ML estimates for real and hypothetical materials (not first-principles results):

With ML-r²SCAN, we obtain for TaPdAu (space group I-42m) an interband imaginary permittivity ε″ at 0.5 eV of 20.2.
Calculations on PbMoO3 (space group Pm-3m) with ML-r²SCAN yield an energy gain of the FM state over the most stable alternative spin configuration of -9 meV per magnetic atom.
With ML-r2SCAN+rVV10, we obtain for Ga4SbSe5 (space group P-1, No. 2) a V/N of 26.7 A^3/atom.
Calculations on Be3CuMn3O3(BiO4)3 (space group P63/m) with ML-r2SCAN+U yield a θ_CW of 37 K.
With ML-r²SCAN, we obtain for NiRhP (nickel rhodium phosphide) (space group Pnma, No. 62) a vibrational Helmholtz energy A_vib at 298 K of 3 meV/atom.
With ML-r2SCAN+rVV10, we obtain for Rb2HgCl (rubidium mercury chloride) (space group Cmcm, No. 63) a minimum reflectance of the dip of 5.9 %.
With ML-r²SCAN, we obtain for Pt5B2P (space group Pmmm, No. 47) a R at λ = 450 nm of 50.4 %.
With ML-r²SCAN, we obtain for the Li-La-Lu-Zn compound Li4La2Lu2Zn27 (space group P4/mmm, No. 123) a plasmonic quality factor −ε_1/ε_2 at 633 nm of 0.29.